ML estimates for materials that may not exist (not simulated directly)

With ML-r2SCAN, we obtain for Mg2HfO4 (P4122) a maximum phonon gap width Δω_max of 22 cm-1.